1. MoAu5P4 [P-1], neutral Mo vacancy, Mo-rich: ML-r²SCAN formation energy E_f 2.36 eV
2. TiC/Si (001): ML-r2SCAN with HSE06 band edges (remark: this method failed a lab check) Schottky barrier height for electrons 0.31 eV